Zr4O4Cr3 [Amm2] by ML-r2SCAN meta-GGA → intraband plasma frequency 2.3 eV
Tm2SiO5 [P21/c] by ML-r2SCAN+rVV10 → E_f -3.7 eV atom⁻¹
Pm-3n V3Si(100) on P-3m1 La2O2S(0001) by ML-r2SCAN+rVV10 (remark: this method failed a lab check) → work of separation (WoS) 2.0 J m-2
MgSm2O4 [Pnma], Fe on Sm's site by ML-HSE06 hybrid DFT (remark: further charges may be stable; 4f levels left out) → E(+1/0) - E_VBM 0.7 eV